These notes report only estimates from a machine-learned model of what the named methods would give, not calculations or measurements. Some random noise has been added.

With exchange and correlation described by estimated r2SCAN+rVV10, the relaxed interfacial work of separation for the interface between Ba(110) and Sc2O3(110) (bixbyite structure) containing an amount of Si equivalent to 1.38 ML (remark: this method failed a lab check: a work of adhesion's change between two substrates) is about 0.7 J/m2.
Property: relaxed interfacial work of separation; system: Nb(110) on fluorite-type BaF2(110) with Al at 10.4 atoms per nm² where the two meet (remark: not checked against measurements); estimated r2SCAN value: about 0.5 J/m2.
The estimated r2SCAN work of adhesion (energy per area to part the interface into relaxed surfaces, leaving the impurity where the energy is lower) for the Rh(111)/monoclinic tungsten trioxide-type WO3(010) interface with Si at a dose of 5.4e14 cm^-2 (remark: not checked against measurements) is 1.2 J/m2.
We consider Cu(001) deposited over N at 7.6 atoms per nm² on Ti-ended TiB2(0001) (aluminium diboride structure) (remark: this method has passed no lab check, and failed one on pairs that react), for which the estimated r2SCAN+rVV10 relaxed separation work is 2.7 J/m2.
The relaxed film-substrate work of separation that estimated r2SCAN assigns to the Al(001)/Ga2O3(010) (β-gallia structure) junction incorporating F impurities at 1.0e15 cm⁻² (remark: not checked against measurements) is 1.48 J/m².
In estimated r2SCAN+rVV10, the impurity-modified work of separation associated with an overlayer of Au(001) on rutile-type OsO2(110) with an amount of O equivalent to 1 ML at the buried interface (remark: this method has passed no lab check, and failed one on pairs that react) is 0.8 J/m2.
Evaluating the film-substrate work of separation (including relaxation, with the impurity remaining on the surface where it is more stable) for the In(101)/rutile-type MgF2(110) junction incorporating 8.1 atoms of F per square nanometre (remark: not checked against measurements) with estimated r2SCAN gives about 0.82 J/m2.
In this work, the interfacial work of separation (both surfaces relaxed, impurity retained by the one that binds it more strongly) for Mo(110) deposited over 8.3 H atoms per square nanometre on ζ-Fe2N-type Mo2C(101) (remark: this method has passed no lab check, and failed one on pairs that react) at the estimated r2SCAN+rVV10 level is about 3.49 J/m².
For Sn(100) on NbN(001) (rock salt structure) with 9.3 H atoms per square nanometre between them (remark: this method has passed no lab check, and failed one on pairs that react), the relaxed work of separation at the estimated r2SCAN+rVV10 level of theory is 0.8 J/m².
For reference, the estimated r2SCAN+rVV10 relaxed adhesion energy (work per area to split the interface, minimized over which surface keeps the impurity) for the Sc(0001)/Ta-ended CuAl2-type Ta2B(001) stack with an amount of Cl equivalent to 0.85 ML between the layers (remark: this method has passed no lab check, and failed one on pairs that react) is 0.79 J/m2.
